Estimated by a model fitted to DFT

Q: What does ML-predicted HSE06 give for the Sr_Al substitutional defect adjacent to one Cl atom in place of a host O atom in corundum (Al2O3) (remark: shallow levels aren't counted)?
A: The distance of the +3/+2 level below the conduction band is 8.1 eV.

Task: estimate the ML-predicted HSE06 result for a Co atom occupying a Si site paired with a Co atom at an interstitial site in diamond cubic Si (remark: shallow levels aren't counted).
Answer: transition level below conduction band (+1/0) 0.85 eV

Task: estimate the ML-predicted HSE06 result for the nearest-neighbour pair of one As atom in place of a host Si atom and a single Zn atom replacing Si in α-quartz SiO2 (remark: shallow levels aren't counted).
Answer: E_C − ε(-1/-3) 1.49 eV

Q: What does estimated HSE06 give for an oxygen interstitial beside a manganese interstitial in wurtzite AlN (P63mc) (remark: shallow levels aren't counted)?
A: The +1/0 transition level relative to the CBM (downward) is 3.12 eV.

Task: estimate the ML-HSE06 result for the first-neighbour pair formed by C at a site normally held by Ga and a single Y atom replacing Ga in wurtzite GaN (remark: shallow levels aren't counted).
Answer: +1/0 level below the conduction band minimum 0.16 eV

Task: estimate the surrogate HSE06 result for Ge on the Be sublattice immediately neighbouring a single Cl interstitial in wurtzite BeO (P63mc) (remark: shallow levels aren't counted).
Answer: energy of the +2/+1 transition below the conduction band bottom 6.12 eV

Q: What does surrogate HSE06 give for the Cr_i-K_i complex in HfO2 (Pca21) (remark: shallow levels aren't counted)?
A: The transition level below conduction band (-1/-3) is 0.34 eV.

Q: What does estimated HSE06 give for the nearest-neighbour configuration of Be at a site normally held by Si and the B_Si substitutional defect in β-Si3N4 (remark: shallow levels aren't counted)?
A: The 0/-1 level below the conduction band minimum is 5.05 eV.

Q: What does estimated HSE06 give for carbon on the oxygen site paired with a Hf_Si substitution in orthorhombic Si2N2O (remark: shallow levels aren't counted)?
A: The CBM-referenced depth of ε(+3/+2) is 6.42 eV.

Task: estimate the ML-predicted HSE06 result for O on N's site next to Sn on B's site in h-BN (P63/mmc) (remark: shallow levels aren't counted).
Answer: charge transition level (+2/+1) below the conduction band minimum 4.23 eV

Task: estimate the ML-predicted HSE06 result for Ag in place of one Sc atom paired with Mg in place of one Sc atom in bixbyite Sc2O3 (remark: shallow levels aren't counted).
Answer: -1/-2 transition level relative to the CBM (downward) 3.92 eV

Task: estimate the surrogate HSE06 result for In substituting for Zr adjacent to Na at a site normally held by Zr in monoclinic ZrO2 (P21/c) (remark: shallow levels aren't counted).
Answer: E_C − ε(-2/-4) 3.19 eV

Task: estimate the surrogate HSE06 result for C on O's site next to interstitial Cr in β-Ga2O3 (C2/m) (remark: shallow levels aren't counted).
Answer: +2/+1 transition level relative to the CBM (downward) 1.58 eV

Task: estimate the ML-HSE06 result for N on O's site next to Zn on Hf's site in zircon-type HfSiO4 (remark: shallow levels aren't counted).
Answer: CBM-referenced depth of ε(-2/-3) 3.42 eV

Q: What does ML-estimated HSE06 give for the Co interstitial and a vacant Y site side by side in bixbyite Y2O3 (remark: shallow levels aren't counted)?
A: The -1/-2 thermodynamic level below the CBM is 1.95 eV.

Q: What does estimated HSE06 give for one Y atom in place of a host Zn atom adjacent to substitutional Hf on the Zn site in zinc-blende ZnS (remark: shallow levels aren't counted)?
A: The +1/0 transition level relative to the CBM (downward) is 0.27 eV.

Q: What does ML-predicted HSE06 give for Be substituting for In paired with Ga replacing a P atom in zinc-blende InP (remark: shallow levels aren't counted)?
A: The 0/-1 level below the conduction band minimum is 0.4 eV.

Q: What does surrogate HSE06 give for Ge substituting for C next to interstitial Li in cubic diamond (C) (remark: shallow levels aren't counted)?
A: The transition level below conduction band (0/-1) is 1.05 eV.

Task: estimate the ML-HSE06 result for an extra O atom between lattice sites in the first coordination shell of a single As atom replacing O in bixbyite In2O3 (Ia-3) (remark: shallow levels aren't counted).
Answer: charge transition level (+3/+1) below the conduction band minimum 0.85 eV

Task: estimate the estimated HSE06 result for the 1NN complex of a single Cl interstitial with Ga substituting for Sb in zinc-blende GaSb (F-43m) (remark: shallow levels aren't counted).
Answer: 0/-1 level below the conduction band minimum 0.59 eV

Task: estimate the ML-HSE06 result for a nearest-neighbor pair of a Bi atom occupying a C site and B replacing a C atom in 4H-SiC (P63mc) (remark: shallow levels aren't counted).
Answer: transition level below conduction band (0/-2) 0.16 eV